Calculated results with some random noise added

Calculations on Ta migration by the interstitial mechanism in ZrO2 in P21/c (monoclinic, charge +5) with approximate hybrid DFT (HSE06) (remark: The lowest form's or the saddle's largest moves, in the smaller cell and then in HSE06, add up to over 0.8 Å, so HSE06's value is less sure) yield an E$_{mig}$ along [1 0 1] of 2.13 eV.

With approximate hybrid DFT (HSE06), we obtain for $\mathrm{C_{i}}$-$\mathrm{Mg_{Si}}$ in 4H-SiC (remark: Mg_Si–C_i can rearrange into a lower defect) a pair binding energy (isolated defects minus complex) for ($\mathrm{Mg_{Si}}$–$\mathrm{C_{i}}$)[+] formed from $\mathrm{Mg_{Si}}$[-] + $\mathrm{C_{i}}$[2+] of 2.39 eV.

With approximate hybrid DFT (HSE06), we obtain for $\mathrm{F_{O}}$-$\mathrm{Al_{Mg}}$ in rock-salt MgO a trap level E$_{t}$ − E$_{v}$ (2+/0) of 6.19 eV.

With approximate hybrid DFT (HSE06), we obtain for $\mathrm{B_{i}}$ diffusion in polar orthorhombic HfO$_{2}$ (singly negative) an E$_{mig}$ along [1 0 0] of 1.14 eV.

With approximate hybrid DFT (HSE06), we obtain for $\mathrm{Si_{Al}}$-$\mathrm{N_{O}}$ in theta-Al$_{2}$O$_{3}$ a pair binding energy (isolated defects minus complex) for n-type limit, E$_{F}$ = E$_{c}$ of 0.48 eV.

Calculations on $\mathrm{Ti_{Hf}}$-$\mathrm{Sc_{Hf}}$ in monoclinic ordered Hf$_{0.5}$Zr$_{0.5}$O$_{2}$ in Pc, No. 7 (ordered arrangement of the alloy atoms) with approximate hybrid DFT (HSE06) (remark: the host may rearrange around Sc_Hf–Ti_Hf(+1)) yield a trap level E$_{t}$ − E$_{v}$ (+/0) of 0.52 eV.

With approximate hybrid DFT (HSE06), we obtain for Si on Ga's site next to Si on Ga's site in zinc-blende GaAs in F-43m a pair binding energy (isolated defects minus complex) for ($\mathrm{Si_{Ga}}$–$\mathrm{Si_{Ga}}$)[2+] formed from $\mathrm{Si_{Ga}}$[+] + $\mathrm{Si_{Ga}}$[+] of -0.58 eV.

Calculations on $\mathrm{P_{N}}$-$\mathrm{C_{Ga}}$ in wurtzite GaN with approximate hybrid DFT (HSE06) (remark: C_Ga–P_N(+1) can rearrange into a lower defect; C_Ga–P_N can rearrange into a lower defect; at or just beyond a band edge in HSE06) yield a trap level E$_{t}$ − E$_{v}$ (+/0) of 3.27 eV.

Calculations on $\mathrm{Sc_{Al}}$-$\mathrm{C_{N}}$ in 2H-AlN with approximate hybrid DFT (HSE06) yield a pair binding energy (isolated defects minus complex) for neutral pair from neutral constituents of 0.83 eV.

With approximate hybrid DFT (HSE06), we obtain for $\mathrm{Cu_{i}}$-$\mathrm{Ga_{Si}}$ in alpha-quartz SiO$_{2}$ in P3$_{2}$21, No. 154 a pair binding energy (isolated defects minus complex) for ($\mathrm{Ga_{Si}}$–$\mathrm{Cu_{i}}$)[+] formed from $\mathrm{Ga_{Si}}$[0] + $\mathrm{Cu_{i}}$[+] of 2.46 eV.

Calculations on $\mathrm{Vac_{B}}$-$\mathrm{Mg_{B}}$ in cubic BN in F$\bar{4}$3m, No. 216 with approximate hybrid DFT (HSE06) (remark: Mg_B–v_B can rearrange into a lower defect) yield a trap level E$_{t}$ − E$_{v}$ (2-/3-) of 2.44 eV.

With approximate hybrid DFT (HSE06), we obtain for $\mathrm{H_{i}}$-$\mathrm{H_{i}}$ in B4 ZnO a trap level E$_{t}$ − E$_{v}$ (2+/0) of 3.01 eV.